crystalline AlOs/a-HfO2, with 2 interfacial O atoms per nm²
functional: ML-r²SCAN
remark: a learned potential made the glass; this method failed a lab check
effective work function of the metal on the dielectric: 4.21 eV

Zr3Cd/a-HfSiO4, with 4.5 interfacial O atoms per nm²
functional: ML-r²SCAN
remark: a learned potential made the glass; this method failed a lab check
effective work function of the metal on the dielectric: 3.98 eV

Pt3Ba/a-Al2O3
functional: ML-r²SCAN
remark: a learned potential made the glass; this method failed a lab check
effective work function of the metal on the dielectric: 3.65 eV

Hf3Pb/a-HfSiO4
functional: ML-r²SCAN
remark: a learned potential made the glass; this method failed a lab check
effective work function of the metal on the dielectric: 4.02 eV

OsRh/a-SiO2
functional: ML-r²SCAN
remark: a learned potential made the glass; this method failed a lab check
effective work function of the metal on the dielectric: 4.55 eV

Pt3Co/a-SiO2
functional: ML-r²SCAN
remark: a learned potential made the glass; this method failed a lab check
effective work function of the metal on the dielectric: 5.04 eV

crystalline Ti3ZrN4/a-SiO2
functional: ML-r²SCAN
remark: a learned potential made the glass; this method failed a lab check
effective work function of the metal on the dielectric: 3.35 eV

crystalline HfYN2 on amorphous Al2O3 with 7 O/nm² between them
functional: ML-r²SCAN
remark: a learned potential made the glass; this method failed a lab check
effective work function of the metal on the dielectric: 4.26 eV

Ir3V/a-HfO2, with 2 interfacial O atoms per nm²
functional: ML-r²SCAN
remark: a learned potential made the glass; this method failed a lab check
effective work function of the metal on the dielectric: 4.72 eV

crystalline Ag3MoN4/a-Al2O3
functional: ML-r²SCAN
remark: a learned potential made the glass; this method failed a lab check
effective work function of the metal on the dielectric: 4.26 eV

InRu/a-ZrO2
functional: ML-r²SCAN
remark: a learned potential made the glass; this method failed a lab check
effective work function of the metal on the dielectric: 3.97 eV

largely disordered IrSc/a-HfSiO4
functional: ML-r²SCAN
remark: a learned potential made the glass; this method failed a lab check
effective work function of the metal on the dielectric: 3.89 eV

Os3W/a-Al2O3
functional: ML-r²SCAN
remark: a learned potential made the glass; this method failed a lab check
effective work function of the metal on the dielectric: 4.50 eV

InLu on amorphous SiO2
functional: ML-r²SCAN
remark: a learned potential made the glass; this method failed a lab check
effective work function of the metal on the dielectric: 3.60 eV

crystalline Ni3Al on amorphous ZrO2
functional: ML-r²SCAN
remark: a learned potential made the glass; this method failed a lab check
effective work function of the metal on the dielectric: 4.25 eV

crystalline W3Ca/a-ZrO2, with 4.5 interfacial O atoms per nm²
functional: ML-r²SCAN
remark: a learned potential made the glass; this method failed a lab check
effective work function of the metal on the dielectric: 3.57 eV